# Properties predicted by machine learning (not simulated directly)

Calculations on Mg2UPaCo4Cu2O14 [I-4m2, No. 119] with ML-r2SCAN+U yield a shear modulus of 52 GPa.
With ML-r2SCAN meta-GGA, we obtain for the (100) Mn2Ir2AlGe surface [P2_1/m, No. 11] a work function of 4.10 eV.
With ML-r2SCAN meta-GGA, we obtain for TiMo5Si2 [P-4m2, No. 115] a formation energy of -0.43 eV/atom.
With ML-r2SCAN meta-GGA, we obtain for the (100) YMgIr4 surface [F-43m, No. 216] a work function of 4.31 eV.
Calculations on a neutral S vacancy in Ag3TaS4 [Pmn21] (S-rich) with ML-r2SCAN meta-GGA yield a formation energy of 2.30 eV.
With ML-r2SCAN meta-GGA, we obtain for AlSiP2 [P3m1, No. 156] a formation energy of -0.38 eV/atom.
With ML-r2SCAN with HSE06 band edges, we obtain for C on N's site in GaN [P63mc] (remark: further charges may be stable) a transition level above valence band (0/-1) of 0.89 eV.
With ML-PBEsol + spin-orbit coupling, we obtain for TaGa3 [I4/mmm, No. 139] a phonon-limited resistivity at 300 K of 29.8 μΩ cm.
With ML-HSE06 hybrid DFT, we obtain for In on Cd's site in Ag2CdSnSeS3 [Cm] (remark: further charges may be stable) a transition level above valence band (+1/0) of 1.10 eV.
With ML-r2SCAN+rVV10 with HSE06 band edges, we obtain for F-43m YNiSb(110) on R-3m Bi2GeTe4(0001) a valence offset (film less substrate) of 0.62 eV.
With ML-r2SCAN+rVV10 with HSE06 band edges, we obtain for the PtTe–monolayer BiOCl interface (remark: this method failed a lab check) an electron barrier of 0.15 eV.
Calculations on YGa2 on BeTe(001) with ML-r2SCAN meta-GGA yield an interface energy of -0.02 J/m².